Rough figures, taken from calculations and perturbed at random.

Result for a monoclinic Al₂O₃(100)/cubic HgF₂(110) stack, approximate r²SCAN+rVV10 level, work of separation (WoS): 0.8 J/m2.
We consider a tetragonal YSi₂(103)/monoclinic GdNbO₄(010) stack (remark: this method failed a lab check: work of separation), for which the approximate r²SCAN+rVV10 work of separation (WoS) is 0.3 J/m2.
In the case of Fm-3m ZrN(100) on Fm-3m Rh2P(111), the work of separation (WoS) from approximate r²SCAN+rVV10 is about 2.85 J/m2.
Entry for I4/mmm Pt2Si(100) on Fm-3m Mg2Si(111) (remark: this method failed a lab check: work of separation): approximate r²SCAN+rVV10 work of separation (WoS) = about 1.97 J/m2.
For Cr(110) bonded to SrO-terminated cubic perovskite-structured SrTiO₃(001) (remark: this method failed a lab check: a work of adhesion's change between two substrates), approximate r²SCAN+rVV10 gives the interfacial cleavage energy as about 0.8 J/m2.
For a cubic NiAl(110)/orthorhombic Sr₂Sn(001) stack (remark: this method failed a lab check: work of separation), the approximate r²SCAN+rVV10 work of separation (WoS) is about 1.5 J/m2.
